Estimated by a model fitted to DFT

{"formula": "corundum (alumina)", "case": "Cl substitutional on O adjacent to a Fe substitutional on Al (Cl_{O}–Fe_{Al})", "xc": "ML-HSE06", "remark": "shallow levels aren't counted", "ε(0/-) − E_v [eV]": 6.84}
{"formula": "AlN (aluminum nitride)", "case": "P substitutional on N adjacent to an Al vacancy (P_{N}–V_{Al})", "xc": "ML-predicted HSE06", "remark": "shallow levels aren't counted", "ε(0/-) − E_v [eV]": 2.61}
{"formula": "Si (silicon)", "case": "As at a substitutional site adjacent to Co at an interstitial site (As_{Si}–Co_{i})", "xc": "surrogate HSE06", "remark": "shallow levels aren't counted", "ε(2+/+) − E_v [eV]": 0.66}
{"formula": "low quartz (silica)", "case": "Si vacancy adjacent to N at an interstitial site (V_{Si}–N_{i})", "xc": "estimated HSE06", "remark": "shallow levels aren't counted", "ε(3-/5-) − E_v [eV]": 7.35}
{"formula": "monoclinic HfO2", "sg": "P21/c", "case": "Zr on Hf's site next to interstitial H", "xc": "ML-HSE06", "remark": "shallow levels aren't counted", "ε(+/-) − E_v [eV]": 4}
{"formula": "4H-silicon carbide", "sg": "P63mc, No. 186", "case": "Lu substitutional on C adjacent to a Sc substitutional on Si (Lu_{C}–Sc_{Si})", "xc": "surrogate HSE06", "remark": "shallow levels aren't counted", "ε(0/-) − E_v [eV]": 2.13}
{"formula": "beta-Si3N4", "sg": "P63/m", "case": "Si on N's site next to Y on Si's site", "xc": "ML-predicted HSE06", "remark": "shallow levels aren't counted", "ε(0/2-) − E_v [eV]": 3.94}
{"formula": "alpha-quartz germanium dioxide", "sg": "P3121, No. 152", "case": "Sc substitutional on Ge adjacent to Na at an interstitial site (Sc_{Ge}–Na_{i})", "xc": "ML-estimated HSE06", "remark": "shallow levels aren't counted", "ε(+/0) − E_v [eV]": 1.06}
{"formula": "cassiterite (tin dioxide)", "case": "Be substitutional on Sn adjacent to an Y substitutional on Sn (Be_{Sn}–Y_{Sn})", "xc": "estimated HSE06", "remark": "shallow levels aren't counted", "ε(0/-) − E_v [eV]": 1.2}
{"formula": "m-zirconia", "case": "Mo substitutional on Zr adjacent to a Si substitutional on Zr (Mo_{Zr}–Si_{Zr})", "xc": "ML-predicted HSE06", "remark": "shallow levels aren't counted", "ε(2-/3-) − E_v [eV]": 5.12}
{"formula": "wurtzite GaN", "sg": "P63mc", "case": "F on N's site next to interstitial Ga", "xc": "ML-estimated HSE06", "remark": "shallow levels aren't counted", "ε(3+/+) − E_v [eV]": 1.95}
{"formula": "wurtzite ZnO", "sg": "P63mc", "case": "C on O's site next to Si on Zn's site", "xc": "ML-estimated HSE06", "remark": "shallow levels aren't counted", "ε(2+/+) − E_v [eV]": 0.61}